Surrogate-model predictions

P4/mmm TaRu(111) on P63/mmc MoS2(0001) | ML-predicted r2SCAN+rVV10 (remark: this method failed a lab check: work of separation) | work per unit area to separate the interface into two free surfaces 1.49 J/m2
L12 ThRh$_{3}$(111) on hexagonal GaN(11-20) | ML-predicted r2SCAN+rVV10 (remark: this method failed a lab check: work of separation) | work per unit area to separate the interface into two free surfaces 2.53 J/m2